Ge₀.₀₂Si₀.₂As₀.₇₈ glass / ML-r2SCAN+D3 (remark: a learned potential made the glass) / energy of formation: -0.09 eV per atom